Surrogate-model predictions

ML-estimated r2SCAN+rVV10 predicts that Im-3m Fe(110) on P63mc KSnAs(10-10) (remark: this method failed a lab check: work of separation) has an ideal work of separation of 1.5 J m⁻².
ML-estimated r2SCAN+rVV10 predicts that CoPt(001) deposited on LaGaO3(100) (remark: this method failed a lab check: work of separation) has an ideal work of separation of 2 J m⁻².
ML-estimated r2SCAN+rVV10 predicts that R-3 Pd20Te7(11-20) on P-62m TaN(10-10) has an ideal work of separation of 3.2 J m⁻².
ML-estimated r2SCAN+rVV10 predicts that Fm-3m Cu(111) on C2 Ni5Ge3(100) has an ideal work of separation of 3.2 J m⁻².
ML-estimated r2SCAN+rVV10 gives Sr3SnO(100) deposited on DyH2(111) an ideal work of separation of 0.9 J m⁻².
ML-estimated r2SCAN+rVV10 gives Pt(111) on Ti-ended Ti2AlN(0001) (211 MAX structure) (remark: this method has passed no lab check, and failed one on pairs that react) an ideal work of separation of 6.6 J m⁻².
ML-estimated r2SCAN+rVV10 predicts that Y2BiO2(001) deposited on VN(100) has an ideal work of separation of 2 J m⁻².
ML-estimated r2SCAN+rVV10 predicts that Pnma NiGe(001) on R-3m B(01-12) (remark: this method failed a lab check: work of separation) has an ideal work of separation of 2.7 J m⁻².
ML-estimated r2SCAN+rVV10 predicts that LaMg3(110) deposited on MgF2(100) (remark: this method failed a lab check: work of separation) has an ideal work of separation of 0.6 J m⁻².
ML-estimated r2SCAN+rVV10 predicts that Fm-3m Co2FeAl(100) on R-3m KDyS2(0001) (remark: this method failed a lab check: work of separation) has an ideal work of separation of 0.3 J m⁻².
ML-estimated r2SCAN+rVV10 gives LaPt2(110) deposited on Rb2PtC2(10-10) (remark: this method failed a lab check: work of separation) an ideal work of separation of 0.8 J m⁻².
ML-estimated r2SCAN+rVV10 predicts that TiW(111) [bcc (111)] deposited on HfMo2(111) has an ideal work of separation of 5.4 J m⁻².
ML-estimated r2SCAN+rVV10 predicts that the V-ended VB2(0001)–Cr(110) interface (remark: this method has passed no lab check, and failed one on pairs that react) has an ideal work of separation of 5.1 J m⁻².
ML-estimated r2SCAN+rVV10 gives TiTc(100) deposited on PtTe2(0001) an ideal work of separation of 2.2 J m⁻².
ML-estimated r2SCAN+rVV10 gives CaSb2O6(10-12) deposited on tetragonal HfO2(001) an ideal work of separation of 1.6 J m⁻².
ML-estimated r2SCAN+rVV10 gives Ag3PSe4(010) deposited on AgCd2GaS4(010) an ideal work of separation of 0.7 J m⁻².
ML-estimated r2SCAN+rVV10 predicts that HfSi2(001) deposited on Pr(0001) has an ideal work of separation of 2.7 J m⁻².
ML-estimated r2SCAN+rVV10 predicts that WC(10-10) deposited on tetragonal GeO2(100) (remark: this method failed a lab check: work of separation) has an ideal work of separation of 1.3 J m⁻².
ML-estimated r2SCAN+rVV10 gives Ga4GeO8(001) deposited on AlP(110) an ideal work of separation of 1.9 J m⁻².
ML-estimated r2SCAN+rVV10 predicts that TmNiSb(110) deposited on RbIO3(11-20) has an ideal work of separation of 2.3 J m⁻².
ML-estimated r2SCAN+rVV10 predicts that c-BN(100) deposited on MgAl2O4(100) has an ideal work of separation of 3.2 J m⁻².
ML-estimated r2SCAN+rVV10 predicts that Mo3Ge(100) deposited on BeSe(110) (remark: this method failed a lab check: work of separation) has an ideal work of separation of 1.3 J m⁻².
ML-estimated r2SCAN+rVV10 gives BiI3(01-12) deposited on LaN(100) an ideal work of separation of 0.6 J m⁻².
ML-estimated r2SCAN+rVV10 gives Cmcm Nb2B3(010) on Pm-3m CuAu3(100) an ideal work of separation of 3.6 J m⁻².
ML-estimated r2SCAN+rVV10 predicts that NiB(111) deposited on Cr2AlC(0001) has an ideal work of separation of 5.2 J m⁻².
ML-estimated r2SCAN+rVV10 gives RbDyO2(10-14) deposited on SnSe2(0001) an ideal work of separation of 0.5 J m⁻².
ML-estimated r2SCAN+rVV10 predicts that Cu2CdSiSe4(110) deposited on Ba3As14(010) has an ideal work of separation of 0.6 J m⁻².
ML-estimated r2SCAN+rVV10 gives the Mo-ended MoB2(0001)–Ca(111) interface (remark: this method has passed no lab check, and failed one on pairs that react) an ideal work of separation of 2.2 J m⁻².
ML-estimated r2SCAN+rVV10 gives Si(100) deposited on CoF2(100) an ideal work of separation of 1.7 J m⁻².
ML-estimated r2SCAN+rVV10 predicts that W5Si3(110) deposited on LaPd3(110) has an ideal work of separation of 3.6 J m⁻².
ML-estimated r2SCAN+rVV10 predicts that SiTe2(10-10) deposited on NbSe2(0001) has an ideal work of separation of 0.3 J m⁻².
ML-estimated r2SCAN+rVV10 predicts that LaZn5(11-21) deposited on CaIr2P2(10-10) (remark: this method failed a lab check: work of separation) has an ideal work of separation of 2.4 J m⁻².